Calculated results with some random noise added

Formula & Symmetry & Case & Theory & Remark & Result \\
\hline
β-Si3N4 & P63/m & Ge on Si's site next to Si on N's site & approximate HSE06 hybrid DFT & some electrons of Ge_Si–Si_N(-3) may be the host's own; Ge_Si–Si_N can rearrange into a lower defect & binding energy Eb (EF at the CBM, energy cost of separating the pair) 1.34 eV \\
HfZrO4 & Pc & Al on Hf's site next to Ti on Hf's site, an ordered alloy & approximate HSE06 hybrid DFT & Al_Hf–Ti_Hf can rearrange into a lower defect & binding energy Eb ((Al_Hf–Ti_Hf)[3-] formed from Al_Hf[-] + Ti_Hf[2-], energy cost of separating the pair) -0.17 eV \\
HfO₂ & Pca2₁ & H–Ti defect pair (Hᵢ–Ti_Hf) & approximate HSE06 hybrid DFT & - & binding energy Eb ((Ti_Hf–Hᵢ)[2+] formed from Ti_Hf[+] + Hᵢ[+], energy cost of separating the pair) 0.43 eV \\
zinc-blende Si₀.₅Ge₀.₅ & - & P–B defect pair (P_Si–B_Si), modeled as an ordered alloy & approximate HSE06 hybrid DFT & B_Si–P_Si(0) can rearrange into a lower defect; B_Si(-1) can rearrange into a lower defect; P_Si(+1) can rearrange into a lower defect & binding energy Eb (neutral pair from neutral constituents, energy cost of separating the pair) 1.49 eV \\
theta-Al₂O₃ & - & H–N defect pair (Hᵢ–N_O) & approximate HSE06 hybrid DFT & - & (0/2-) level relative to the valence band maximum 5.75 eV \\
2H-MoS₂ & P6₃/mmc & vacancy–Se defect pair (V_Mo–Se_S) & approximate HSE06 hybrid DFT & - & binding energy Eb ((Se_S–V_Mo)[-] formed from Se_S[0] + V_Mo[-], energy cost of separating the pair) 0.14 eV \\
BeO & P6₃mc & Sb diffusing interstitially, wurtzite, charge state +3 & approximate HSE06 hybrid DFT & In r2SCAN a form with the displaced host atom further from the guest, or the host further rearranged, lies up to 0.1 eV below the lowest compact form & migration barrier in all three dimensions 2.51 eV \\
monoclinic ZrO₂ & P2₁/c & Ti–Hf defect pair (Ti_Zr–Hf_Zr) & approximate HSE06 hybrid DFT & - & (0/-) level relative to the valence band maximum 3.5 eV \\